Surrogate-model predictions

HfO2 (Pca21), F on O's site next to Li on Hf's site
functional: estimated HSE06
binding energy (positive if they attract) (between neutral defects): 5.4 eV